Estimates, from a fitted model

Columns: ML-estimated linear thermal expansivity [ppm/K]; ML-estimated hardness H [HV]; ML-estimated formation enthalpy [eV/atom]
SnMgNb2Ba3Te10, 17, 189, -1.0
Ca3Cr2Ti3O12, 9, 1172, -3.2
AgGdSe2O8, 13, 305, -1.4
zircon-type titanium orthosilicate, 5.3, 1667, -3.2
Lu2Ta2O7 (Fd-3m), 7.8, 1251, -3.4
rhombohedral C3GdH3O6 (No. 160), 17, 307, -1.6
GeS3, 19, 113, -0.35
NiGaZrC, 10, 558, -0.65